a TiB contact on O-terminated diamond(001) was studied in ML-r2SCAN meta-GGA, where its interface energy equals -4.99 J/m². Within ML-r2SCAN meta-GGA, ScRh3 on AlGaN2(10-10) is found to have an interface energy of 0.91 J/m². Within ML-r2SCAN meta-GGA, a LaSi contact on AlN(0001) is found to have an interface energy of 1.67 J/m². Within ML-r2SCAN meta-GGA, an Au2Pb contact on 6H-SiC(000-1) is found to have an interface energy of 1.32 J/m².